crystal, space group, case, method, remark, result
trigonal N2O6Sn, P-3m1, "oxygen vacancy (V_{O}) diffusion, ion charge: -2, path: the easiest", ML-r²SCAN on a learned potential's paths, -, migration barrier 0.66 eV
trigonal InO4V, P-3m1, "(0001) surface, from the bulk band edges", ML-DFT-HSE06, -, VBM depth below vacuum 9.64 eV
orthorhombic ordered Rb0.5Li0.5C, Pmmn, (001) surface, ML-DFT-r2SCAN, -, VBM depth below vacuum 3.44 eV
L-FMg2N, -, "carbon on the nitrogen site, under the most favorable growth conditions for the defect", ML-r²SCAN with HSE06 band edges, further charges may be stable, formation energy for EF in the middle of the band gap 2.31 eV
Fm-3m Pd(111) on Cmcm Ta3N5(023), -, -, ML-r²SCAN+rVV10 with HSE06 band edges, this method failed a lab check, n-type SBH 0.56 eV
tetragonal MnNb9Pt2Tc6Ti, P4/mmm, (111) surface, ML-RPBE, -, RPBE adsorption energy of O -2.00 eV
cubic Al3Cu9Si, P-43m, -, ML-DFT-r2SCAN, -, plasma frequency 3.71 eV
hexagonal Br2H3I4Pr3, P6_3/mmc, -, ML-r²SCAN+rVV10, 4f levels left out, predicted VBM–CBM gap 3.18 eV
rhombohedral CGe3Te4Y8, R-3m, -, ML-r²SCAN+rVV10, -, bulk elastic modulus 69 GPa
LaYCo2Ge4, Amm2, -, ML-DFT-HSE06, -, predicted VBM–CBM gap 0.00 eV
monoclinic H29C17N3O10, P2_1, -, ML-r²SCAN+rVV10, -, electron effective mass m* 15.8 m_e
Sr9La6Se20, P-1, -, ML-DFT-r2SCAN, without LO-TO splitting, highest Γ-point phonon frequency 196 cm⁻¹
KTl2BrF2, P21/m, -, ML-r²SCAN+rVV10, -, valence-band hole effective mass 1.56 m_e
a-La0.6Zr0.4O1.7 deposited on Si, -, -, ML-r²SCAN with hybrid band edges, a learned potential made the glass; this method failed a lab check, CBO (barrier for electrons) 1.76 eV
hexagonal Bi2PdTi6, P-62m, -, ML-OFR2, -, predicted VBM–CBM gap 0.00 eV
orthorhombic AcCu3, Pnma, (001) surface, ML-r²SCAN+rVV10, -, electron work function 2.93 eV
trigonal ordered Mg0.5Zn0.5S, P3_121, -, ML-DFT-r2SCAN, -, G 24.3 GPa
VCrPd6, P4/mmm, -, ML-DFT-r2SCAN, -, G 71 GPa
film of antifluorite Na2Te (110) on orthorhombic SrSnO3 (001), -, -, ML-r²SCAN+rVV10 with HSE06 band edges, -, VBO (Na2Te − SrSnO3) 1.85 eV
monoclinic NbO6Sr2W, P2_1/c, "(11-2) surface, from the bulk band edges", ML-DFT-HSE06, -, VBM depth below vacuum 3.75 eV
monoclinic Ca3In2Sn4, C2/m, -, ML-DFT-r2SCAN, -, formation energy from the elements -0.49 eV per atom
orthorhombic GaMgSe4Y, Imma, 300 K, ML-DFT-r2SCAN, -, κL (isotopically pure) 4.2 W/mK
Sn48Sc45Sb7 metallic glass, -, -, ML-r²SCAN+rVV10, a learned potential made the glass, Young modulus 61 GPa
Hf3Ge2 on CdSe(0001), -, -, ML-r²SCAN with HSE06 band edges, this method failed a lab check, n-type SBH -0.51 eV
1L h-BN/Pt (110), -, -, ML-r²SCAN+rVV10, -, rigid work of separation 0.71 J m⁻²
"β-Al0.5In0.25Ga1.25O3/β-Al0.75In0.25GaO3 heterojunction, (001) orientation, at the in-plane lattice constant of β-Al1.25In0.25Ga0.5O3", -, -, an ML model of a dielectric-dependent hybrid + spin-orbit coupling, this method failed a lab check, VBO (β-Al0.5In0.25Ga1.25O3 − β-Al0.75In0.25GaO3) 0.10 eV
triclinic CoCuO12V4, P1, -, ML-r²SCAN+U, -, electron effective mass m* 10.5 m_e
orthorhombic AsBi2Mg3, Cmcm, -, ML-DFT-r2SCAN, -, plasma frequency 4.80 eV
interface between MgIr2 and AlGaN2 (000-1), -, -, ML-DFT-r2SCAN, -, interfacial energy 1.55 J m⁻²
two-layer MnSiTe3, -, -, ML-r²SCAN+rVV10, this method failed a lab check, work of separation 0.289 J m⁻²
a-SnO2-PbO (molar ratio 60:40), -, -, ML-r²SCAN+rVV10, a learned potential made the glass, Young modulus 62 GPa
tetragonal Ge2Ir5La2, P4/mmm, (001) surface, ML-RPBE, -, RPBE adsorption energy of S -2.00 eV